{"formula": "tetragonal Ba2 K1 O2 Sb1", "sg": "P4₂/mnm, tetragonal", "xc": "ML-r2SCAN+rVV10 shifted to the HSE06 gap", "ordinary index no at 589 nm (E ⊥ c)": 2.67}
{"formula": "trigonal Bi1 F1 Ni1 O6", "sg": "P3̄1c, trigonal", "xc": "ML-r2SCAN+U shifted to the HSE06 gap", "ordinary index no at 589 nm (E ⊥ c)": 3.01}